Surrogate-model predictions

[ML-HSE06] beta-Ga2O3, As on Ga's site next to C on O's site: pair binding energy at total charge +4 = -0.12 eV
[ML-HSE06] wurtzite GaN, Li in place of one Ga atom next to a Cr interstitial: binding energy (positive if they attract) (Li_Ga(-2) + Cr_i(+1) → Li_Ga–Cr_i(-1)) = 2.11 eV